{"compound": "CaTi15Sb18N2", "space_group": "Fddd", "method": "ML-r2SCAN meta-GGA", "shear modulus [GPa]": 36.4}
{"compound": "TlVTeO6", "space_group": "Cc", "method": "ML-r2SCAN+U", "shear modulus [GPa]": 46.1}
{"compound": "Sc4Pd2AuIn", "space_group": "R-3m", "method": "ML-r2SCAN meta-GGA", "shear modulus [GPa]": 34.1}
{"compound": "Y2Mg2InCu", "space_group": "Pnma", "method": "ML-r2SCAN meta-GGA", "shear modulus [GPa]": 31.2}
{"compound": "Mg2SnBi6", "space_group": "C2/m", "method": "ML-r2SCAN+rVV10", "shear modulus [GPa]": 10.8}
{"compound": "TaMoCAl2", "space_group": "P3m1", "method": "ML-r2SCAN+rVV10", "shear modulus [GPa]": 100}
{"compound": "YbWO4", "space_group": "P-3m1", "method": "ML-r2SCAN meta-GGA", "shear modulus [GPa]": 35.0}
{"compound": "VPd4Pt3", "space_group": "Immm", "method": "ML-r2SCAN meta-GGA", "shear modulus [GPa]": 78}
{"compound": "ThMnCoSi2", "space_group": "P4/nmm", "method": "ML-r2SCAN meta-GGA", "shear modulus [GPa]": 86}
{"compound": "RhCu4Zn", "space_group": "C2/m", "method": "ML-r2SCAN meta-GGA", "shear modulus [GPa]": 57}
{"compound": "Ta8W2Ru", "space_group": "C2/m", "method": "ML-r2SCAN meta-GGA", "shear modulus [GPa]": 86}
{"compound": "Rb8AlIn3Ag4Sb8", "space_group": "P-1", "method": "ML-r2SCAN+rVV10", "shear modulus [GPa]": 10.7}